Surrogate-model predictions

Task: estimate the estimated r2SCAN+rVV10 result for Nb$_{2}$Se$_{3}$(10$\bar{1}$) [P2$_{1}$/m] on a Mg$_{3}$P$_{2}$(110) [Ia$\bar{3}$] substrate (remark: this method failed a lab check: work of separation).
Answer: work of separation 0.51 J/m²